All values below are estimates from a machine-learned model of what the named method would give, not calculations or measurements. Some random noise has been added.

Method: estimated r2SCAN+rVV10; property: relaxed work of separation (impurity left on the energetically preferred surface); structure: Au(111) on B-ended NbB2(0001) (aluminium diboride structure) with 12.0 Ti atoms per square nanometre between them (remark: this method has passed no lab check, and failed one on pairs that react); value: about 4.55 J/m².
Next is the BaGe6/Si(110) interface with a single Sc interstitial (remark: an idealized interface), where estimated r2SCAN puts the segregation energy (minimum dopant energy over interface sites minus its energy within the semiconductor) at -2.2 eV.
Next is an extra W atom between lattice sites at the interface that Si(001) forms with Sn (remark: an idealized interface), where estimated r2SCAN puts the segregation energy (negative when the best interface site is more stable than a site inside the semiconductor) at -0.79 eV.
The interfacial dopant segregation energy obtained with estimated r2SCAN for one B atom in an interstitial position at the ScNiGa2/Si(001) interface (remark: an idealized interface) is -3.66 eV.
For the interfacial work of separation for a film of Pd(001) on corundum-type Al2O3(11-20) with an amount of Mg equivalent to 1 ML at the interface (remark: this method failed a lab check: a work of adhesion's change between two substrates), the estimated r2SCAN+rVV10 value is 1.8 J/m2.
Next is amorphous Al2Ti2O7 on Si(001) with substitutional Al at the interface (remark: an idealized interface; a learned potential made the glass), where estimated r2SCAN puts the segregation energy (final minus initial energy as the dopant leaves the semiconductor interior for the best interface site) at -1.22 eV.
With the estimated HSE06 functional, the incremental interstitial binding energy for interstitial Ta bound to the vacancy-centred Sb3V cluster in Ge (Fd-3m) (remark: all defects neutral) works out to 1.99 eV.
For a system consisting of a substitutional Be atom in the interfacial region of alpha-FeSi2/Si(001) (remark: an idealized interface), the estimated r2SCAN interfacial segregation energy (energy at the preferred interface site, taking the semiconductor interior as zero) is about -2.25 eV.
In the case of one Zn atom in an interstitial position at the boundary between Si(111) and a film of Y3Ge5 (AlB2 type with ordered vacancies) (remark: an idealized interface), the dopant segregation energy from estimated r2SCAN is -1.14 eV.
In the case of VSi2(11-21) (C40 structure) coated with NiAl(110), with 3.8 H atoms per square nanometre at the boundary (remark: not checked against measurements), the work of separation after relaxation from estimated r2SCAN is about 1.9 J/m2.
The estimated HSE06 number for the interstitial trapping energy (energy before capture minus energy after, neutral charge states throughout) of Zn at an interstitial site attached to a vacancy with two In on neighbouring lattice sites in Si (Fd-3m) is about 3.3 eV.
The estimated HSE06 functional places the pair binding energy (neutral charge states, negative if unbound) for a complex of interstitial Fe and H on the Ge sublattice at nearest-neighbour separation in SiGe (F-43m) at 3.31 eV.
In estimated HSE06, the association energy (energy released on pairing, with all species neutral) associated with the 1NN complex of one Au atom in place of a host Si atom with substitutional C in Si is 0.4 eV.
What does estimated r2SCAN give for the interfacial work of separation of the Fe(110)/Pt-ended delafossite-type PtCoO2(0001) stack with 4.4 atoms of F per square nanometre between the layers (remark: not checked against measurements)? 3.14 J/m2.
